Machine-learning estimates for real and hypothetical materials (not calculations):

cubic AlHfNi2 (space group Fm-3m, no. 225) | ML-r2SCAN | predicted band-gap energy 0.0 eV